Surrogate-model predictions

compound, functional, remark, result
PrCd (111)/CuAu3 (111) junction, ML-predicted r²SCAN+rVV10, -, separation work 2.6 J m⁻²
CoGe (100)/HoHg (100) junction, ML-predicted r²SCAN+rVV10, -, separation work 3.4 J m⁻²
R-3m SmSI(0001) on P63mc BeO(10-10), ML-predicted r²SCAN+rVV10, -, separation work 0.2 J m⁻²
film of Zr (0001) on Ta-terminated TaB2 (0001), ML-predicted r²SCAN+rVV10, "this method has passed no lab check, and failed one on pairs that react", ideal work of separation (W_sep) 4.8 J m⁻²
TaN (10-10) (P-6m2)/CsGeI3 (11-20) junction, ML-predicted r²SCAN+rVV10, this method failed a lab check: work of separation, separation work 0.3 J m⁻²
Fd-3m LaRu2(100) on Fm-3m DyH2(110), ML-predicted r²SCAN+rVV10, -, separation work 2.2 J m⁻²
BaAgP (10-10)/cubic CdSe (110) junction, ML-predicted r²SCAN+rVV10, -, separation work 0.7 J m⁻²
rhombohedral MoS2 (0001)/Sr3Ti2O7 (001) junction, ML-predicted r²SCAN+rVV10, -, separation work 0.5 J m⁻²
Fm-3m Fe3Si(111) on Pnnm CrB4(001), ML-predicted r²SCAN+rVV10, -, separation work 4.6 J m⁻²
K2MgH4 (001)/InGaP2 (100) [zincblende (110)] junction, ML-predicted r²SCAN+rVV10, -, separation work 0.5 J m⁻²
HoTl (111)/hexagonal Co (10-11) junction, ML-predicted r²SCAN+rVV10, -, separation work 3 J m⁻²
MnO2 (101)/OsSb2 (010) junction, ML-predicted r²SCAN+rVV10, -, separation work 1.3 J m⁻²
Ni3Si (110)/YbPd (111) junction, ML-predicted r²SCAN+rVV10, -, separation work 3.3 J m⁻²
fcc Co (100)/Ca3SnO (100) junction, ML-predicted r²SCAN+rVV10, this method failed a lab check: work of separation, separation work 1 J m⁻²
CaAg (010)/PbTe (100) junction, ML-predicted r²SCAN+rVV10, this method failed a lab check: work of separation, separation work 1 J m⁻²
P63/mmc Na3P(10-10) on P3121 Se(10-10), ML-predicted r²SCAN+rVV10, -, separation work 1 J m⁻²
P63/mmc Ru(0001) on P63/mmc Ta2AlC(0001), ML-predicted r²SCAN+rVV10, -, separation work 6.1 J m⁻²
In (110)/rhombohedral LaAlO3 (01-12) junction, ML-predicted r²SCAN+rVV10, this method failed a lab check: work of separation, separation work 1.2 J m⁻²
NaI (100)/LaP (100) junction, ML-predicted r²SCAN+rVV10, -, separation work 0.3 J m⁻²
I41/amd Sn(101) on C2/m TaSb2(10-1), ML-predicted r²SCAN+rVV10, -, separation work 0.9 J m⁻²
Bi(0001) on TaN(001) (rock salt structure), ML-predicted r²SCAN+rVV10, "this method has passed no lab check, and failed one on pairs that react", ideal work of separation (W_sep) 1 J m⁻²
LaSeF (10-10)/RuP2 (101) junction, ML-predicted r²SCAN+rVV10, -, separation work 0.6 J m⁻²
Au (110)/LiRhO2 (10-14) junction, ML-predicted r²SCAN+rVV10, this method failed a lab check: work of separation, separation work 1.4 J m⁻²
Ti5Si4 (100)/BaAu2P4 (011) junction, ML-predicted r²SCAN+rVV10, this method failed a lab check: work of separation, separation work 2.5 J m⁻²